{"compound": "SrYNiSe3", "space_group": "C2/m, #12", "method": "ML-PBEsol", "shear modulus [GPa]": 29.7}